Machine-learning estimates, not calculations

| formula | theory | remark | work of separation [J/m²] |
|---|---|---|---|
| P21/m MoTe2(001) on I41/amd TbVO4(110) | ML-r²SCAN+rVV10 | this method failed a lab check: work of separation | 0.3 |